Estimated by a model fitted to DFT

monoclinic ZrO2, F(i)-Be(i) pair by surrogate HSE06 (remark: shallow levels aren't counted) => (+/−) CTL above the VBM 4.55 eV
monoclinic HfO2 (space group P2_1/c), Y(Hf)-S(O) pair by estimated HSE06 (remark: shallow levels aren't counted) => (−/2−) CTL above the VBM 5.67 eV
zinc-blende GaAs (space group F-43m), Cd on Ga's site next to a vacancy of Ga by ML-estimated HSE06 (remark: shallow levels aren't counted) => (3−/4−) CTL above the VBM 1.22 eV
CuAu-I ordered InGaAs2 (space group P-4m2), Ag on In's site next to Na on Ga's site, an ordered alloy by ML-predicted HSE06 => pairing energy for Ag(In)⁰ + Na(Ga)⁻ → (Ag(In)-Na(Ga))⁻ (isolated defects minus complex) 0.36 eV
bixbyite In2O3, Ta(In)-Mo(In) pair by surrogate HSE06 => pairing energy for Mo(In)³⁺ + Ta(In)²⁺ → (Mo(In)-Ta(In))⁵⁺ (isolated defects minus complex) -1.78 eV
monoclinic Ga2O3, Fe(i)-Zn(Ga) pair by ML-HSE06 => pairing energy for neutral pair from neutral constituents (isolated defects minus complex) 3.48 eV
sphalerite ZnSe, Li(Zn)-Fe(Zn) pair by ML-estimated HSE06 (remark: shallow levels aren't counted) => (0/−) CTL above the VBM 0.67 eV
diamond cubic Si (space group Fd-3m), Pd on Si's site next to Te on Si's site by ML-HSE06 => pairing energy for Pd(Si)⁰ + Te(Si)⁺ → (Pd(Si)-Te(Si))⁺ (isolated defects minus complex) 1.34 eV
4H-SiC (space group P63mc), Au on Si's site next to C on Si's site by surrogate HSE06 => pairing energy for Au(Si)⁻ + C(Si)⁰ → (Au(Si)-C(Si))⁻ (isolated defects minus complex) 0.42 eV
La2O3 (space group P-3m1), Si migration by the interstitial mechanism, hexagonal, charge +2 by surrogate r²SCAN => migration barrier 1.62 eV
zinc blende AlAs (space group F-43m), H(i)-C(Al) pair by ML-predicted HSE06 (remark: shallow levels aren't counted) => (2+/0) CTL above the VBM 0.37 eV
α-Al2O3, Al(i)-Fe(Al) pair by ML-predicted HSE06 => pairing energy for EF at midgap (isolated defects minus complex) 2.67 eV
Si2N2O (space group Cmc21), In on Si's site next to interstitial F by ML-predicted HSE06 (remark: shallow levels aren't counted) => (2−/4−) CTL above the VBM 6.48 eV
C (space group Fd-3m), Li(i)-S(C) pair by ML-estimated HSE06 => pairing energy for S(C)⁰ + Li(i)⁺ → (S(C)-Li(i))⁺ (isolated defects minus complex) 1.78 eV
HfSiO4 (space group I41/amd), In on Si's site next to S on O's site by ML-HSE06 => pairing energy for In(Si)⁺ + S(O)⁴⁺ → (In(Si)-S(O))⁵⁺ (isolated defects minus complex) 3.34 eV
alpha-quartz SiO2, Hf(Si)-As(Si) pair by surrogate HSE06 (remark: shallow levels aren't counted) => (+/−) CTL above the VBM 4.12 eV